A fitted model's guesses (not simulated directly)

compound; symmetry; method; remark; result
monoclinic ordered Na0.5Li0.5Cl2; P21/c; ML-r2SCAN with spin–orbit coupling; -; band gap Eg including spin-orbit coupling (r2SCAN) 2.73 eV
triclinic Sn27H20F2O3; P1; ML-r2SCAN with spin–orbit coupling; -; band gap Eg including spin-orbit coupling (r2SCAN) 0.94 eV
Bi(0001) on ScPO4(100) (zircon structure); -; ML-r2SCAN+rVV10; -; interlayer distance at the interface 2.62 Å
orthorhombic AlVO(BO3); Pnma; ML-r2SCAN meta-GGA; -; phonon free energy at 50 K 100.0 meV per atom
NaTl3Fe4Cl16; C2/m; ML-r2SCAN+rVV10; -; net spin moment 0.000 μB/atom
tetragonal Au6Fe2SnS8; P-4m2; ML-r2SCAN meta-GGA; -; n-type DOS effective mass 1.85 m_0
LaPd2; I4/mmm; ML-r2SCAN meta-GGA; -; volume-normalized absorption cross section of a small nanosphere in water (700–1350 nm) 6.84 μm²/μm³
monoclinic Ba2TaCrO6; C2/m; ML-r2SCAN+U; -; longitudinal wave velocity 6.13 km s⁻¹
MoPt6Cu; P4/mmm; ML-r2SCAN meta-GGA; -; largest magnetic moment from the spin density integrated over an atomic sphere 0.49 μ_B
Zr2TiIr9; P4/mmm; ML-r2SCAN meta-GGA; -; density of states at the Fermi level 0.68 per eV per atom
orthorhombic La2Ni3AuGe4; Pmm2; ML-r2SCAN meta-GGA; -; electrical resistivity times electron MFP 14.1 ×10⁻¹⁶ Ω m²
MnTeF2; R-3m; ML-r2SCAN+U; -; electron spin polarisation at εF 10 %
monoclinic Y6Bi3As2Te; C2/m; ML-r2SCAN meta-GGA; -; hyperbolic spectral bandwidth Δ(ħω) 0.000 eV
a-Al0.62K0.38O1.12; -; ML-r2SCAN with HSE06's shift; "a learned potential made the glass; this method failed a lab check"; n (λ = 633 nm) 1.574
rhombohedral BaCa2Pt9; R-3m; ML-r2SCAN meta-GGA; -; reflectance at 450 nm 56.1 %
monoclinic Na3GaO3; P21/c; ML-r2SCAN meta-GGA; -; phonon free energy at 100 K 51.9 meV per atom